Machine-learning estimates, not calculations

Task: estimate the ML-predicted HSE06 result for substitutional strontium on the gallium sublattice beside nitrogen on the oxygen site in β-Ga2O3.
Answer: energy released by the reaction N_O(+2) + Sr_Ga(0) → N_O–Sr_Ga(+2) 1.63 eV

Q: What does ML-predicted HSE06 give for an interstitial N atom adjacent to Ta at a site normally held by Ga in wurtzite GaN?
A: The complex binding energy, Ta_Ga(+2) + N_i(0) → Ta_Ga–N_i(+2) is 0.75 eV.

Q: What does ML-predicted HSE06 give for P on S's site next to Ti on W's site in bulk 2H-WS2?
A: The fixed-charge binding energy (q = -3) is -1.33 eV.

Task: estimate the surrogate HSE06 result for the Ni_i defect paired with one Ti atom in place of a host Al atom at nearest-neighbour distance in wurtzite AlN (P63mc).
Answer: complex binding energy, Ti_Al(+1) + Ni_i(+2) → Ti_Al–Ni_i(+3) -1.28 eV